Machine-learning estimates, not calculations

ML-predicted r2SCAN+rVV10 predicts that Cu3Au(111) on HfC(110) (rock salt structure) (remark: this method has passed no lab check, and failed one on pairs that react) has a separation work of 3.64 J/m².

ML-predicted r2SCAN+rVV10 predicts that ZrMo₂ (111) [Fd3̄m] deposited on TiAl₃ (101) [I4/mmm] has an ideal work of separation (W_sep) of 4.35 J/m².

ML-predicted r2SCAN+rVV10 gives Ni₃B (010) [Pnma] deposited on BaI₂ (100) [Pnma] (remark: this method failed a lab check: work of separation) an ideal work of separation (W_sep) of 0.99 J/m².

ML-predicted r2SCAN+rVV10 gives P42/nmc Nb4O5(101) on Fm-3m NbC(100) an ideal work of separation (W_sep) of 1.81 J/m².